Crystal	Symmetry	Functional	Negative of the ratio of the real to the imaginary part of the permittivity at 633 nm
Li3Co7C2	R-3m	ML-r²SCAN	0.2
LaMgZn11	C2/m	ML-r²SCAN	0.4
Yb6TiNi4Pt11Au8	C2/m	ML-r²SCAN	0.2
HfNiIr	Cmcm	ML-r²SCAN	0.0
Cu5Al4Ge	P4/mmm	ML-r²SCAN	0.7
Ba2VGa7CoNi2	C2/m	ML-r²SCAN	0.0
La2YIn9	P4/mmm	ML-r²SCAN	0.9
Ba2Pd3Al4Ga	P-4m2	ML-r²SCAN	0.7
Zn2Bi4Sb	Pmmm	ML-r2SCAN+rVV10	1.1
CsAuTl	P2_1/c	ML-r²SCAN	0.2
Sr2LiHo2Tm2H6	I4/mmm	ML-r²SCAN	0.1
Ca8PdIn2	C2/m	ML-r²SCAN	0.5
Y4Zr16IrPt3	P-1	ML-r²SCAN	0.1
Y6GaCo2	Immm	ML-r²SCAN	0.0
MgRuCo6	P4/mmm	ML-r²SCAN	0.3
Pr2Au2In	P4/mbm	ML-r²SCAN	0.2
Zn7Ga49Ge8	Fm-3m	ML-r²SCAN	1.1
Nb6MoSn	Cmmm	ML-r²SCAN	0.2
PuOs2Si2	I4/mmm	ML-r²SCAN	0.0
Ba2InCu4Zn3	P-4m2	ML-r²SCAN	1.0
Co3Zn	R-3m	ML-r²SCAN	0.5
MgMnCr2MoW2Se	P-42m	ML-r²SCAN	0.0
Au8Zn2Sn	C2/m	ML-r²SCAN	1.2
Ca2Sn3P3	Pmmm	ML-r2SCAN+rVV10	0.1